# Estimates from a network trained on simulations for known or invented materials

compound	theory	remark	mass per unit volume [g/cc]
amorphous Ga42In24Si17Ge17 oxide	ML-r2SCAN+rVV10	a learned potential made the glass	4.92
amorphous NbGeLaOx (Nb:Ge:La = 43:37:20)	ML-r2SCAN+rVV10	a learned potential made the glass	4.75
amorphous As40P60	ML-r2SCAN+rVV10	a learned potential made the glass	3.44
amorphous Ge–Si–Sb–Se (45 at.% Ge, 26 at.% Si, 5 at.% Sb and 24 at.% Se)	ML-r2SCAN+rVV10	a learned potential made the glass	4.46
amorphous Hf71Zr18Si11 oxide	ML-r2SCAN+rVV10	a learned potential made the glass	8.01
Zr–Ni–B glass (60 at.% Zr, 11 at.% Ni and 29 at.% B)	ML-r2SCAN	a learned potential made the glass	6.42
amorphous Si-La-Zr-O-N (cation ratio Si:La:Zr = 82:12:6, N/(N+O) = 0.34)	ML-r2SCAN+rVV10	a learned potential made the glass	3.36
amorphous Si-Zr-O-N (cation ratio Si:Zr = 90:10, N/(N+O) = 0.37)	ML-r2SCAN+rVV10	a learned potential made the glass	2.89
Mo–Ti glass (64 at.% Mo and 36 at.% Ti)	ML-r2SCAN	a learned potential made the glass	8.00
amorphous InWLuOx (In:W:Lu = 67:27:6)	ML-r2SCAN+rVV10	a learned potential made the glass	7.05
amorphous W92Y8 oxide	ML-r2SCAN+rVV10	a learned potential made the glass	5.38
amorphous Ge–Se–S (23 at.% Ge, 12 at.% Se and 65 at.% S)	ML-r2SCAN+rVV10	a learned potential made the glass	2.73